Calculated results with some random noise added

With approximate HSE06, we obtain for the B_Si-Mg_Si pair in 4H-SiC (remark: B_Si–Mg_Si can rearrange into a lower defect) an energy of the -2/-3 transition below the conduction band bottom of 1.58 eV.